Estimated by a model fitted to DFT

hafnon (hafnium silicate), pair made of silicon-site tungsten and hafnium-site niobium | surrogate hybrid DFT (HSE06) | complex binding energy for (Nb_Hf-W_Si)[2−] formed from Nb_Hf[−] + W_Si[−] (positive means attraction) 0.6 eV
tungstenite (tungsten disulfide) [No. 194], pair made of sulfur-site selenium and sulfur-site nitrogen | surrogate hybrid DFT (HSE06) | complex binding energy for (N_S-Se_S)[−] formed from N_S[−] + Se_S[0] (positive means attraction) 0.04 eV
zinc blende gallium arsenide [No. 216], pair made of gallium-site hafnium and arsenic-site chlorine | surrogate hybrid DFT (HSE06) | complex binding energy for (Cl_As-Hf_Ga)[3+] formed from Cl_As[2+] + Hf_Ga[+] (positive means attraction) -0.52 eV
diamond cubic Si [Fd-3m], Pd on Si's site next to interstitial Li | ML-hybrid DFT (HSE06) | complex binding energy for (Pd_Si-Li_i)[+] formed from Pd_Si[0] + Li_i[+] (positive means attraction) 0.32 eV
carbon [No. 227], pair made of a magnesium substitutional and a cobalt substitutional | ML-estimated hybrid DFT (HSE06) | complex binding energy for (Co_C-Mg_C)[−] formed from Co_C[0] + Mg_C[−] (positive means attraction) 4.41 eV
2H-aluminum nitride, pair made of aluminum-site boron and nitrogen-site arsenic | ML-hybrid DFT (HSE06) | complex binding energy for (As_N-B_Al)[2+] formed from As_N[2+] + B_Al[0] (positive means attraction) 1.97 eV
baddeleyite-type hafnium oxide, pair made of hafnium-site sodium and oxygen-site carbon | surrogate hybrid DFT (HSE06) | complex binding energy for EF at the CBM (positive means attraction) -2.05 eV
diamond-cubic germanium, pair made of an antimony substitutional and a silver substitutional | ML-estimated hybrid DFT (HSE06) | complex binding energy for (Ag_Ge-Sb_Ge)[−] formed from Ag_Ge[2−] + Sb_Ge[+] (positive means attraction) 0.81 eV